Neural-network predictions for materials that may not exist.

| compound | symmetry | method | permittivity at 633 nm (ε1) |
|---|---|---|---|
| Pt₇Co₉Fe₄ZnMg | Cm, no. 8 | ML-DFT (r2SCAN) | -6.4 |